According to ML-r²SCAN+rVV10, a-Si–B–P–O (16.2 at.% Si, 12.8 at.% B, 5.5 at.% P and 65.5 at.% O) (remark: a learned potential made the glass) has an energy of formation from the elements of -2.69 eV/atom.
According to ML-r²SCAN+rVV10, amorphous Sn75Sb17Hf8 oxide (remark: a learned potential made the glass) has an energy of formation from the elements of -1.85 eV/atom.
At the ML-r²SCAN+rVV10 level, a-Nb–P–O (23.1 at.% Nb, 5.4 at.% P and 71.4 at.% O) (remark: a learned potential made the glass) shows an energy of formation from the elements of -2.74 eV/atom.
At the ML-r²SCAN+rVV10 level, a-SnTaGeSe (atomic ratio Sn:Ta:Ge:Se = 54:10:15:21) (remark: a learned potential made the glass) shows an energy of formation from the elements of -0.02 eV/atom.